| compound | symmetry | method | interband part of Im ε(ω) at a photon energy of 1 eV |
|---|---|---|---|
| Ba2Ag4In3Ge | P-4m2 | ML-DFT-r2SCAN | 37 |
| orthorhombic Ca<sub>2</sub>RhBi | Amm2 | ML-DFT-r2SCAN | 16 |
| orthorhombic Y<sub>2</sub>Cu<sub>2</sub>Al | Immm | ML-DFT-r2SCAN | 42 |
| monoclinic V<sub>9</sub>Mo | C2/m | ML-DFT-r2SCAN | 31 |
| orthorhombic La<sub>2</sub>Ba<sub>2</sub>Si | Cmmm | ML-DFT-r2SCAN | 25 |
| rhombohedral BaCa<sub>2</sub>La<sub>3</sub>Bi<sub>4</sub> | R-3m | ML-r²SCAN+rVV10 | 6 |
| tetragonal TaAuGe<sub>2</sub> | P4/mmm | ML-DFT-r2SCAN | 39 |
| rhombohedral CaTh<sub>3</sub>Mg<sub>2</sub>Sb<sub>6</sub> | R-3m | ML-DFT-r2SCAN | 8 |
| Hf5Th2Ga5Te8 | C2/c | ML-DFT-r2SCAN | 12 |
| HfPd2Nb2 | P21/m | ML-DFT-r2SCAN | 44 |
| Zr4C2BiSe | P-6m2 | ML-DFT-r2SCAN | 35 |
| TaW2Mo | Pmmm | ML-DFT-r2SCAN | 34 |